All values below are estimates from a machine-learned model of what the named method would give, not calculations or measurements. Some random noise has been added.

For reference, the estimated HSE06 hybrid DFT binding energy (positive if they attract) (between neutral defects) for Ru on Ge's site next to interstitial Mn in zinc-blende SiGe (F-43m, an ordered alloy) is about 2.0 eV.
The value we adopt for the estimated HSE06 hybrid DFT complex binding energy (neutral defects, energy cost of separating the pair) of the hydrogen-ruthenium pair (H$_\text{i}$–Ru$_\text{Ge}$) in Ge is about 1.6 eV.
Going by estimated r2SCAN meta-GGA, the dopant segregation energy (positive if the dopant prefers the semiconductor interior to every interface site) for an interstitial Na atom at an interface site in the VIr3 (relaxed from COD 1538096)/Si(111) stack (remark: an idealized interface) should be -2.2 eV.
When the Mo(110)/Sc2O3(110) boundary decorated with 1.0e15 Mg atoms per square centimetre (remark: this method failed a lab check: a work of adhesion's change between two substrates) is treated with estimated r2SCAN+rVV10, the relaxed separation energy per unit area is 1.5 J/m².
Within estimated r2SCAN meta-GGA, the bulk-to-interface transfer energy (dopant energy at the best interface site minus that in the semiconductor) for a substitutional Mg atom at the junction of TiPt3 and Ge(001) (remark: an idealized interface) comes to -1.3 eV.
Modelling the Ta(110)-on-polar orthorhombic hafnia-type HfO2(110) interface carrying 2.7 atoms of C per square nanometre (remark: this method failed a lab check: a work of adhesion's change between two substrates) with estimated r2SCAN+rVV10, one finds that the relaxed separation work (lower of the values for leaving the impurity on the film or on the substrate) is 2.3 J/m².
Our estimated HSE06 hybrid DFT estimate of the binding energy (positive if they attract) (between neutral defects) for a pair made of a Mg-for-B substitution and Cl at an interstitial site in zinc-blende BN is 2.82 eV.
With exchange and correlation described by estimated HSE06 hybrid DFT, the trap binding energy (last interstitial only, all species neutral, positive if trapped) for interstitial F trapped by a vacant site bordered by four Bi in substitutional positions in diamond cubic Si (Fd-3m) is about 0.4 eV.
The estimated HSE06 hybrid DFT prediction for the E_bind for neutral defects (> 0 is attractive) of the Pd interstitial paired with a Sb atom occupying an O lattice site (Pdᵢ–Sb_O) in cassiterite (tin(IV) oxide) is 2.2 eV.
When interstitial Cu next to interstitial Ti in diamond-cubic Ge (Fd-3m) is treated with estimated HSE06 hybrid DFT, the binding energy (positive means attraction) for neutral defects is about 0.6 eV.
The table lists the estimated r2SCAN meta-GGA segregation energy (dopant energy at the best interface site minus that inside the semiconductor) for the N_Si substitutional defect at the boundary between Si(110) and a film of PdSi (remark: an idealized interface) as -2.15 eV.
The entry for the complex formed by a vanadium interstitial and Sr at a substitutional site in diamond cubic Si records the estimated HSE06 hybrid DFT E_bind for neutral pair from neutral constituents (positive if bound) as 2.7 eV.
For the segregation energy per atom (most stable interface position minus a position inside the semiconductor) for the Ta_i defect at the interface between Fe3Si (D03) and Si(111) (remark: an idealized interface), the estimated r2SCAN meta-GGA value is -4.67 eV.
Going by estimated r2SCAN meta-GGA, the interface segregation energy (referenced to the dopant inside the semiconductor, negative if the best interface site attracts it) for the Pd3P/SiGe(001) interface with a substitutional Ga atom (remark: an idealized interface) should be -0.5 eV.
For the E$_{bind}$ (neutral defects, positive = bound) for a nearest-neighbor $\mathrm{S_{i}}$–$\mathrm{Ti_{Zr}}$ pair in monoclinic zirconia (P2$_{1}$/c, #14), the estimated HSE06 hybrid DFT value is about 1.2 eV.
We consider Hf on Zr's site next to Te on O's site in ZrSiO4 (I41/amd), for which the estimated HSE06 hybrid DFT Eb (neutral defects, energy released on pairing) is 0.7 eV.
In this work, the binding energy (positive if they attract) (between neutral defects) for Mn at the W position paired with a W-site vacancy in 2H-tungsten disulfide (P6₃/mmc, hexagonal) at the estimated HSE06 hybrid DFT level is 0.3 eV.
The value we adopt for the estimated HSE06 hybrid DFT association energy (neutral defects, positive if bound) of a Cu_Si-Be_Si pair in zinc blende SiGe (ordered alloy) is 0.8 eV.
